Estimates for ideal, clean interfaces

Nb₃Te(111)/SrTa₂O₆(101) junction by surrogate r2SCAN+rVV10 (remark: this method failed a lab check: work of separation) -> work of separation 1.7 J/m²
NaBr(100)/AlO₂H(100) junction by surrogate r2SCAN+rVV10 -> work of separation 0.5 J/m²
Pm-3m TiIr3(100) on Pna21 BiInO3(110) by surrogate r2SCAN+rVV10 (remark: this method failed a lab check: work of separation) -> work of separation 1.7 J/m²
Co₂MnSn(100)/FePt(101) junction by surrogate r2SCAN+rVV10 -> work of separation 4 J/m²